Machine-learning estimates, not calculations

We ran ML-r²SCAN+rVV10 on hexagonal YCu<sub>5</sub>(11-21) deposited on orthorhombic MgB<sub>4</sub>(101) (remark: this method failed a lab check: work of separation) and found that its work of separation is 2.74 J/m².

When orthorhombic LaAsTe(001) deposited on cubic GaAs(110) is calculated with ML-r²SCAN+rVV10, the work of separation is 0.54 J/m².

We ran ML-r²SCAN+rVV10 on tetragonal FePt(100) deposited on hexagonal WN(10-12) and found that its work of separation is 4.52 J/m².

We ran ML-r²SCAN+rVV10 on tetragonal CuGaS<sub>2</sub>(110) deposited on tetragonal SrHBr(001) and found that its work of separation is 0.21 J/m².

When tetragonal TiSb<sub>2</sub>(112) deposited on tetragonal Ga<sub>2</sub>AsP(100) [zincblende (110)] is calculated with ML-r²SCAN+rVV10 (remark: this method failed a lab check: work of separation), the work of separation is 1.35 J/m².

When P4/mcc TaTe4(100) on I-43d Cu15Si4(100) is calculated with ML-r²SCAN+rVV10, the work of separation is 1.15 J/m².

We ran ML-r²SCAN+rVV10 on tetragonal TiAl<sub>3</sub>(112) deposited on cubic NdMg<sub>2</sub>(111) and found that its work of separation is 2.21 J/m².

We ran ML-r²SCAN+rVV10 on P63/mmc Os(10-10) on I4/mmm Na2HgO2(110) (remark: this method failed a lab check: work of separation) and found that its work of separation is 2.11 J/m².

When tetragonal MgH<sub>2</sub>(110) deposited on cubic ZnTe(110) is calculated with ML-r²SCAN+rVV10, the work of separation is 0.71 J/m².

We ran ML-r²SCAN+rVV10 on hexagonal LiO(0001) deposited on cubic TlBr(110) and found that its work of separation is 0.82 J/m².

When hexagonal C(0001) deposited on orthorhombic ZrGe<sub>2</sub>(021) is calculated with ML-r²SCAN+rVV10, the work of separation is 0.41 J/m².

We ran ML-r²SCAN+rVV10 on orthorhombic ZrSi<sub>2</sub>(010) deposited on rhombohedral BaTiF<sub>6</sub>(10-10) (remark: this method failed a lab check: work of separation) and found that its work of separation is 1.22 J/m².

We ran ML-r²SCAN+rVV10 on cubic LaH<sub>2</sub>(111) deposited on trigonal NiTe<sub>2</sub>(0001) and found that its work of separation is 1.97 J/m².

We ran ML-r²SCAN+rVV10 on Fm-3m TaN(100) on I4/mmm Gd2BiO2(001) and found that its work of separation is 1.84 J/m².

When rhombohedral LaAlO<sub>3</sub>(10-14) deposited on rhombohedral NdAlO<sub>3</sub>(11-20) is calculated with ML-r²SCAN+rVV10, the work of separation is 3.51 J/m².

When cubic LiGa(111) deposited on cubic V<sub>3</sub>Ge(111) is calculated with ML-r²SCAN+rVV10, the work of separation is 2.29 J/m².